Estimates from a network trained on simulations for possibly hypothetical materials (not simulated directly)

ML-r2SCAN+rVV10 predicts that Ru-terminated RuSi(111) (caesium chloride type) with a Tl(0001) overlayer (remark: this method failed a lab check) has a work of separation W_sep of 1.64 J/m^2.

ML-r2SCAN+rVV10 gives KLiInBr3 (space group P21/m, no. 11) an average electron effective mass of 0.87 m_e.

ML-r2SCAN predicts that the HfO2/ScTi interface, with 2 interfacial O atoms per nm² (remark: a learned potential made the glass) has an unrelaxed W_ad of 4.28 J/m^2.

ML-r2SCAN predicts that lanthanum dissolved at low concentration in Ir (space group Fm-3m, no. 225) has an enthalpy of solution from the pure element of 1.77 eV.

ML-r2SCAN+rVV10 predicts that 56.6Al2O3·32.1Ta2O5·11.3TiO2 glass (remark: a learned potential made the glass) has an elastic modulus of 126 GPa.

ML-BEEF-vdW, on RPBE's structures predicts that the (111) surface of BaIrZn2Al (space group P4/mmm, no. 123) has an adsorption energy ΔE_O calculated with the BEEF-vdW functional of -1.19 eV.

ML-r2SCAN+rVV10 with HSE06 band edges predicts that a film of CaZnF4(001) on SnO2(100) has a VBO (CaZnF4 relative to SnO2) of -1.78 eV.

an ML model of a dielectric-dependent hybrid with spin–orbit coupling predicts that the PbHf0.25Ti0.75O3–KTaO3 heterointerface on a (001) KTa0.5Nb0.5O3 substrate (remark: this method failed a lab check) has a VBO (PbHf0.25Ti0.75O3 relative to KTaO3) of 1.03 eV.

ML-r2SCAN+U gives Rb3Mn4Zn2F15 (space group P-3m1) a bulk modulus K of 72 GPa.

ML-HSE06 gives Mo on Ta's site in RuTa2O7 (space group P1) (remark: further charges may be stable) an E(0/+) - E_VBM of 1.29 eV.

ML-r2SCAN predicts that GeMoO5 (space group C2/c, no. 15) has a modulus of rigidity of 45.4 GPa.

ML-r2SCAN gives NaPd4Hf4 (space group I4/m) an E_form of -0.52 eV atom⁻¹.

ML-r2SCAN gives RbBe2F5 (space group P4132, no. 213) a bulk modulus K of 20.0 GPa.

ML-r2SCAN+rVV10 gives La8As23Se69 glass (remark: a learned potential made the glass) a ΔE_form of -0.21 eV atom⁻¹.

ML-r2SCAN predicts that RbTe2O6 (space group C2, no. 5) has a hole effective mass m_p* of 2.06 m_e.

ML-PBEsol predicts that the (11-22) surface of Nb2V4Ru6C9 (space group P-62m, no. 189) has a surface energy γ of 2.77 J/m^2.